Source of all values: a machine-learned model estimating the named method's output, not calculations or measurements. Some random noise has been added.

For the lead (001)/MnP-structured nickel monosilicide (011) boundary decorated with a sheet density of 1.1e15 zirconium atoms per cm² (remark: not checked against measurements), we find the ML-estimated r²SCAN relaxed work of adhesion to be 1.9 J m⁻².
Based on ML-estimated HSE06, the defect-pair binding energy for the 1NN complex of bromine occupying one S site with one tantalum atom in place of a host W atom in 1L tungsten disulfide (remark: all defects neutral) is estimated at 2.43 eV.
With ML-estimated HSE06, the binding energy Eb (energy cost of separating the pair) for neutral defects for a substitutional Br atom next to a Ru interstitial defect (Br(Ge)–Ru(i)) in Ge (germanium) is 2.2 eV.
For an O substitutional on Ge next to the Ni interstitial in zinc blende SiGe (F-43m, no. 216, ordered alloy), the binding energy (positive if bound) for neutral defects at the ML-estimated HSE06 level of theory is 1.9 eV.
Next is tugarinovite-structured molybdenum dioxide (010) coated with antimony (0001), with oxygen at a coverage of 1.71 ML at the boundary (remark: this method has passed no lab check, and failed one on pairs that react), where ML-estimated r²SCAN+rVV10 puts the relaxed work of separation at 0.3 J m⁻².
If ML-estimated r²SCAN is used for Al₃Sc (111)/rutile-structured iridium oxide (100) with an amount of nitrogen equivalent to 0.40 ML between film and substrate (remark: not checked against measurements), the resulting relaxed separation work (lower of the values for leaving the impurity on the film or on the substrate) is 4.8 J m⁻².
With ML-estimated HSE06, the stepwise interstitial binding energy for a single ruthenium interstitial held at a vacancy whose nearest neighbours include three In in diamond cubic Si (Fd-3m) (remark: all defects neutral) is 2.1 eV.
The value we adopt for the ML-estimated r²SCAN bulk-to-interface transfer energy (dopant energy at the best interface site minus that in the semiconductor) of the cadmium/silicon (110) interface with a single aluminum interstitial (remark: an idealized interface) is -1.72 eV.
With the ML-estimated HSE06 functional, the binding energy (positive if bound) for neutral defects for Moᵢ-Nbᵢ in germanium works out to 1.8 eV.
In ML-estimated HSE06, the binding energy (positive if they attract) (between neutral defects) associated with the H_i–F_i complex in cubic CaF2 is 5.9 eV.
For reference, the ML-estimated r²SCAN relaxed work of separation for the gold (001)-on-rock salt-structured vanadium carbide (001) interface carrying manganese impurities at 1.1e15 cm⁻² (remark: not checked against measurements) is 2.9 J m⁻².
The ML-estimated r²SCAN data give the interfacial segregation energy for indium on the Ge sublattice where bismuth (arsenic type) meets germanium (001) (remark: an idealized interface) as -0.5 eV.
In this work, the segregation energy for boron at a site normally held by Si at the interface of silicon (110) with an overlayer of Nb₃Rh (remark: an idealized interface) at the ML-estimated r²SCAN level is -1.5 eV.
The ML-estimated HSE06 binding energy E$_b$ for neutral defects (energy released on pairing) for a defect pair of Ni substituting for Ce and a C interstitial defect in ceria (cerium(IV) oxide) (Fm$\bar{3}$m) is 3.6 eV.
Based on ML-estimated HSE06, the binding energy (positive if they attract) (between neutral defects) for Br substituting for O paired with Te substituting for O (BrO–TeO) in zircon-type ZrSiO$_4$ is estimated at about -0.4 eV.
When Ni on Si's site next to interstitial Zr in diamond cubic Si (Fd-3m) is treated with ML-estimated HSE06, the complex binding energy (neutral defects, > 0 is attractive) is 2.4 eV.
Estimated cumulative binding energy for a vacant site bordered by one Be and one Ga in substitutional positions in Si (remark: all defects neutral) (ML-estimated HSE06): about 3.0 eV.
With the ML-estimated HSE06 functional, the binding energy of the complex for neutral defects (positive = bound) for a vacancy of As next to Cu on B's site in cubic BAs works out to about 2.6 eV.
